formula & space group & case & method & remark & result \\
\hline
Pd & P6$_{3}$/mmc & dilute Sn dopant & ML-r2SCAN meta-GGA & - & dissolution energy from the elemental solute -1.9 eV \\
amorphous silicon barium niobium oxynitride (Si$_{0.74}$Ba$_{0.17}$Nb$_{0.09}$O$_{1.037}$N$_{0.559}$) & - & - & ML-r2SCAN with HSE06's shift & a learned potential made the glass; this method failed a lab check & predicted optical band gap (Tauc) 3.8 eV \\
interface between Mg$_{0.8}$Y$_{0.2}$O$_{1.1}$ and InAs & - & - & ML-r2SCAN with hybrid band edges & a learned potential made the glass; this method failed a lab check & conduction band offset E$_{c}$(Mg$_{0.8}$Y$_{0.2}$O$_{1.1}$) − E$_{c}$(InAs) 2.9 eV \\
Cr2Pt6B & Fm-3m & - & ML-r2SCAN meta-GGA & - & predicted energy band gap 0.0 eV \\
CaZnCoF$_{6}$ & P-31c & temp. 300 K & ML-r2SCAN+U & - & lattice thermal conductivity κ$_{l}$ in the absence of isotopic disorder 5 W/m-K \\
bilayer VAsSe4 & - & - & ML-r2SCAN+rVV10 & this method failed a lab check & ideal work of separation 0.31 J/m² \\
RuTeS & P2$_{1}$3 & - & ML-r2SCAN+rVV10, quasi-harmonic to first order & - & r2SCAN-calculated average linear thermal expansivity at T = 300 K 7 ppm/K \\
Ba$_{3}$SiS$_{5}$ & P-42$_{1}$c & - & ML-r2SCAN+rVV10 & - & modulus of rigidity (G) 25 GPa \\
CePa$_{3}$O$_{8}$ & R-3m & - & ML-r2SCAN meta-GGA & without LO-TO splitting & highest Γ-point phonon frequency 559 cm-1 \\
Rh(111)/TiSi(210) & - & - & ML-r2SCAN+rVV10 & this method failed a lab check & work of separation W$_{sep}$ 4.8 J/m² \\
a-Zr–Si–C–H (7 at.% Zr, 20 at.% Si, 58 at.% C and 15 at.% H, 2.695 g/cm3) & - & - & ML-r2SCAN+rVV10 & a learned potential made the glass & energy of formation from the elements 0.2 eV/atom \\
KNa$_{3}$WO$_{5}$ & C2/m & - & ML-r2SCAN+rVV10 & - & hole mass 8 m₀ \\
a-Si$_{0.49}$Al$_{0.34}$Y$_{0.17}$O$_{x}$ & - & - & ML-r2SCAN+rVV10 & a learned potential made the glass & energy of formation from the elements -3.2 eV/atom \\
BeSiN$_{2}$(001) slab & P-4m2 & from the bulk band edges & ML-HSE06 hybrid DFT & - & VBM depth below vacuum 6.3 eV \\
monolayer ZrS3 on Tl(10-10) & - & - & ML-r2SCAN+rVV10 with HSE06 band edges & this method failed a lab check & E$_{c}$ − E$_{F}$ at the interface 0.1 eV \\
Ca$_{14}$La$_{15}$Y$_{15}$Re$_{6}$ & P1 & - & ML-r2SCAN meta-GGA & - & modulus of rigidity (G) 16 GPa \\
LiBr & Fm-3m & - & ML-r2SCAN meta-GGA & - & static dielectric constant 15 \\
SnZnS$_{3}$(001) slab & Pnma & - & ML-r2SCAN+rVV10 & - & VBM depth below vacuum 6.5 eV \\
amorphous zirconium barium hafnium silicon oxynitride (Zr$_{0.4}$Ba$_{0.29}$Hf$_{0.17}$Si$_{0.14}$O$_{1.06}$N$_{0.433}$) & - & - & ML-r2SCAN+rVV10 & a learned potential made the glass & mass density 5.7 g cm⁻³ \\
Te$_{2}$SO$_{7}$(010) (Pmn2$_{1}$) deposited on BaS(100) (Fm-3m) & - & - & ML-r2SCAN+rVV10 with HSE06 band edges & - & valence band offset E$_{v}$(Te$_{2}$SO$_{7}$) − E$_{v}$(BaS) -3.9 eV \\
PdTiCl$_{6}$ & R3 & - & ML-r2SCAN meta-GGA & - & E$_{f}$ -1.4 eV/atom \\
Na$_{2}$Ba$_{2}$MoO$_{6}$ & P-1 & - & ML-r2SCAN meta-GGA & - & m$_{e}$* 2.1 m₀ \\
PrBi3Se6 & P21/m & Bi on Pr's site, in the growth that favours it most & ML-r2SCAN+rVV10 with HSE06 band edges & further charges may be stable & formation energy (E$_{F}$ = E$_{g}$/2) 0.1 eV \\
PrOCl(001) (P4/nmm) deposited on ScN(100) (Fm-3m) & - & - & ML-r2SCAN+rVV10 with HSE06 band edges & 4f levels left out & valence band offset E$_{v}$(PrOCl) − E$_{v}$(ScN) -4.0 eV \\